Estimates for ideal, clean interfaces

- Cu2SnTe3(010) [Imm2]/ZrB2(10-11) [P6/mmm] junction: estimated r2SCAN+rVV10 work of interfacial separation 1.76 J m-2
- Nd(0001) [P6_3/mmc]/SrSi6N8(110) [Imm2] junction: estimated r2SCAN+rVV10 (remark: this method failed a lab check: work of separation) work of interfacial separation 2.66 J m-2
- MgB2(10-11) [P6/mmm]/ZrNi3(0001) [P6_3/mmc] junction: estimated r2SCAN+rVV10 work of interfacial separation 3.61 J m-2
- NbSi2(0001) [P6_222]/Mo2N(001) [I4_1/amd] junction: estimated r2SCAN+rVV10 work of interfacial separation 4.04 J m-2
- TiGa3(112) [I4/mmm]/AgIn5Se8(001) [P-42m] junction: estimated r2SCAN+rVV10 (remark: this method failed a lab check: work of separation) work of interfacial separation 0.81 J m-2
- YPt2(100) [Fd-3m]/SrTiO3(110) [Pm-3m] junction: estimated r2SCAN+rVV10 (remark: this method failed a lab check: work of separation) work of interfacial separation 1.69 J m-2
- Pr2O2S(0001) [P-3m1]/SrSb2O6(10-11) [P-31m] junction: estimated r2SCAN+rVV10 work of interfacial separation 1.53 J m-2
- I41/amd WB(001) on I41md TaAs(103): estimated r2SCAN+rVV10 work of interfacial separation 2.26 J m-2
- Bi(01-12) [R-3m]/Zn3Mo2O9(001) [P2_1/m] junction: estimated r2SCAN+rVV10 (remark: this method failed a lab check: work of separation) work of interfacial separation 0.27 J m-2
- P4/mmm FePd(101) on P63/mmc Lu(0001): estimated r2SCAN+rVV10 work of interfacial separation 3.72 J m-2
- film of Ce(001) on YVO4(110): estimated r2SCAN+rVV10 (remark: this method failed a lab check: a work of adhesion's change between two substrates) work of separation (WoS) 1.71 J m-2
- film of Ta(110) on HfGeO4(112): estimated r2SCAN+rVV10 (remark: this method failed a lab check: a work of adhesion's change between two substrates) work of separation (WoS) 3.09 J m-2
- MoTe2(001) [P2_1/m]/Y5Si3(10-10) [P6_3/mcm] junction: estimated r2SCAN+rVV10 work of interfacial separation 1.56 J m-2
- Ag2BaSnSe4(010) [I222]/ZnF2(110) [P4_2/mnm] junction: estimated r2SCAN+rVV10 work of interfacial separation 0.49 J m-2
- Bi4O7(010) [P-1]/CsN3(100) [I4/mcm] junction: estimated r2SCAN+rVV10 work of interfacial separation 0.54 J m-2
- Cr3C2(001) [Pnma]/Pa(110) [I4/mmm] junction: estimated r2SCAN+rVV10 work of interfacial separation 4.49 J m-2
- CoAl(110) on ZrC(110) (rock salt structure): estimated r2SCAN+rVV10 (remark: this method has passed no lab check, and failed one on pairs that react) work of separation (WoS) 3.79 J m-2
- Pbam Ru5Si3(100) on P-6m2 TaN(10-11): estimated r2SCAN+rVV10 work of interfacial separation 4.92 J m-2
- film of CuAu(101) on MoSi2(001): estimated r2SCAN+rVV10 (remark: this method has passed no lab check, and failed one on pairs that react) work of separation (WoS) 2.8 J m-2
- TaB2(10-12) [P6/mmm]/Ta3B2(100) [P4/mbm] junction: estimated r2SCAN+rVV10 work of interfacial separation 4.71 J m-2
- Pm-3m ScPt3(111) on Fm-3m Co2MnAl(100): estimated r2SCAN+rVV10 work of interfacial separation 4.3 J m-2
- TaB2(0001) [P6/mmm]/CuInS2(101) [I-42d] junction: estimated r2SCAN+rVV10 (remark: this method failed a lab check: work of separation) work of interfacial separation 3.19 J m-2
- IrSi(101) [Pnma]/LaTe(100) [Fm-3m] junction: estimated r2SCAN+rVV10 work of interfacial separation 1.95 J m-2
- PtTe(0001) [R-3m]/CeO2(111) [Fm-3m] junction: estimated r2SCAN+rVV10 (remark: this method failed a lab check: work of separation) work of interfacial separation 0.59 J m-2
- I-42m Cu2WS4(001) on P42/nmc ZrO2(001): estimated r2SCAN+rVV10 work of interfacial separation 0.28 J m-2
- Au(111) [Fm-3m]/MgTiO3(0001) [R-3] junction: estimated r2SCAN+rVV10 (remark: this method failed a lab check: work of separation) work of interfacial separation 0.81 J m-2
- PdCoO2(01-15) [R-3m]/CdS(0001)B [P6_3mc] junction: estimated r2SCAN+rVV10 (remark: this method failed a lab check: work of separation) work of interfacial separation 1.68 J m-2
- P63/mmc Ti(0001) on Pm-3m FeNi3(110): estimated r2SCAN+rVV10 work of interfacial separation 5.42 J m-2
- I-4 Zr3Te(110) on Pnma SrZnO2(001): estimated r2SCAN+rVV10 (remark: this method failed a lab check: work of separation) work of interfacial separation 3.04 J m-2
- Fm-3m ThN(100) on F-43m GaSb(110): estimated r2SCAN+rVV10 (remark: this method failed a lab check: work of separation) work of interfacial separation 1.46 J m-2
- Ni3Si(100) [Pm-3m]/Ca2Sn(100) [Pnma] junction: estimated r2SCAN+rVV10 (remark: this method failed a lab check: work of separation) work of interfacial separation 2.22 J m-2
- TaTe4(110) [P4/mcc]/Ca3GeO(121) [Imma] junction: estimated r2SCAN+rVV10 (remark: this method failed a lab check: work of separation) work of interfacial separation 1.43 J m-2